{"formula": "Sc3Ga5O12", "sg": "No. 230", "case": "Tb_Sc, in the growth regime where the defect forms most readily", "xc": "ML-r2SCAN with HSE06 band edges", "remark": "further charges may be stable", "defect formation enthalpy with the Fermi energy at midgap [eV]": 0.0}
{"formula": "HgBeSe2", "sg": "No. 122", "case": "Li_Hg, in the growth regime where the defect forms most readily", "xc": "ML-r2SCAN with HSE06 band edges", "remark": "further charges may be stable", "defect formation enthalpy with the Fermi energy at midgap [eV]": -0.1}
{"formula": "Ca2ZnN2", "sg": "I4/mmm", "case": "Zn on Ca's site, in the growth that favours it most", "xc": "ML-r2SCAN with HSE06 band edges", "remark": "further charges may be stable", "defect formation enthalpy with the Fermi energy at midgap [eV]": 2.1}
{"formula": "In2AsO4I", "sg": "No. 2", "case": "Cl_O", "xc": "an ML model of the study of a defect (r2SCAN+rVV10, against HSE06's band edges)", "remark": "further charges may be stable", "E_f(defect) at EF = (EV + EC)/2 for the most favorable chemical potentials [eV]": 1.2}
{"formula": "cubic RuTe2", "case": "Se_Te, in the growth regime where the defect forms most readily", "xc": "ML-r2SCAN with HSE06 band edges", "remark": "further charges may be stable", "defect formation enthalpy with the Fermi energy at midgap [eV]": 0.2}
{"formula": "Ba4SiAs4", "sg": "No. 25", "case": "Si_i, in the growth regime where the defect forms most readily", "xc": "ML-r2SCAN with HSE06 band edges", "remark": "further charges may be stable", "defect formation enthalpy with the Fermi energy at midgap [eV]": 1.8}
{"formula": "HfO2", "sg": "P-3m1", "case": "Fe on Hf's site, in the growth that favours it most", "xc": "ML-r2SCAN+rVV10 with HSE06 band edges", "remark": "further charges may be stable", "defect formation enthalpy with the Fermi energy at midgap [eV]": 1.0}
{"formula": "SrCoPaO5", "sg": "C2/c", "case": "Ge on Pa's site", "xc": "an ML model of the study of a defect (r2SCAN, against HSE06's band edges, with one trapped carrier's self-interaction removed)", "remark": "further charges may be stable", "E_f(defect) at EF = (EV + EC)/2 for the most favorable chemical potentials [eV]": 1.4}
{"formula": "TiS3", "sg": "No. 11", "case": "Bi_i", "xc": "an ML model of the study of a defect (r2SCAN+rVV10, against HSE06's band edges)", "remark": "further charges may be stable", "E_f(defect) at EF = (EV + EC)/2 for the most favorable chemical potentials [eV]": 2.8}
{"formula": "Sr2TiO4", "sg": "I4/mmm", "case": "Nb on Ti's site, in the growth that favours it most", "xc": "ML-r2SCAN with HSE06 band edges", "remark": "further charges may be stable", "defect formation enthalpy with the Fermi energy at midgap [eV]": -1.2}
{"formula": "AlP", "sg": "No. 216", "case": "Ag_i", "xc": "an ML model of the study of a defect (r2SCAN, against HSE06's band edges)", "remark": "further charges may be stable", "E_f(defect) at EF = (EV + EC)/2 for the most favorable chemical potentials [eV]": 2.0}
{"formula": "LiTaO3", "sg": "No. 161", "case": "Ni_Ta", "xc": "an ML model of the study of a defect (r2SCAN, against HSE06's band edges)", "remark": "further charges may be stable", "E_f(defect) at EF = (EV + EC)/2 for the most favorable chemical potentials [eV]": 1.5}